# Estimates from a network trained on simulations for materials that may not exist

* lead titanate/PbTi₀.₂₅Sn₀.₇₅O₃, pseudomorphic on AgNbO₃(001): an ML model of a dielectric-dependent hybrid + spin-orbit coupling (remark: this method failed a lab check) hole barrier from PbTiO₃ into PbSn₀.₇₅Ti₀.₂₅O₃ 0.37 eV
* MgMn5FeO12 (P1): ML-HSE06, on the structure from r2SCAN+U high-frequency relative permittivity 5.20
* orthorhombic O3 Sc1 Tl1 (Ibca): ML-DFT-r2SCAN shear modulus 52 GPa
* tetragonal zinc thiogallate (100) on top of tetragonal Cu₂HgGeS₄ (001): ML-r2SCAN+rVV10 (remark: this method failed a lab check) work of separation 0.26 J m⁻²
* monoclinic Se2 Sr1 Te1 (Pm), I dopant on a Se site: ML-DFT-HSE06 (remark: further charges may be stable) (1+/0) donor level above the valence band 0.97 eV
* In3Fe2CoAu6 (Pmmn): ML-DFT-r2SCAN predicted band gap 0.00 eV
* cubic Co2 Hg1 O4 (Fd3̄m): ML-r2SCAN, quasi-harmonic to first order direction-averaged linear expansion coefficient α_L(300 K) computed with the r2SCAN functional 6.1 10⁻⁶/K
* orthorhombic Cu1 Dy1 Pb1 S3 (Pnma): ML-DFT-r2SCAN (remark: without LO-TO splitting) highest Γ-point phonon frequency 309 1/cm
* cubic Ir5 Sc6 (211) (Im3̄m): ML-r2SCAN+rVV10 surface energy 2.20 J m⁻²
* lanthanum in nickel at 650 K: ML-DFT-r2SCAN free energy of grain boundary segregation -2.20 eV
* triclinic Al4 Li4 O25 Sb4 Ti2 W1 (P1): ML-DFT-r2SCAN (remark: without LO-TO splitting) highest Γ-point phonon frequency 886 1/cm
* amorphous Ti42Se24Te21S13: ML-r2SCAN+rVV10 (remark: a learned potential made the glass) density ρ 4.73 g/cm^3